Estimates, from a fitted model

Columns: ML-estimated E_g [electron volts]; ML-estimated room-temperature thermal conductivity [W m⁻¹ K⁻¹]; ML-estimated Debye characteristic temperature [K]
tetragonal lead molybdenum oxide (PbMoO₅) [P4/n, No. 85] is 2.68 2.53 253
Mg0.9Mn0.1O is 5.26 9.9 848
Sr₂Nd₂Nb₄V₄O₂₅ is 2.61 2.07 390
Na₂.₂₅Cu₀.₇₅AsS₄ is 2.01 1.11 266
Tb(LaO₂)₃ is 4.91 2.91 356
Nd₃Sc₃Si₂Hg₆O₁₆ is 3.11 1.51 288
K2Ba3Ti3Si4O18 is 3.54 1.97 473
Cu₂HN is 2.09 3.50 304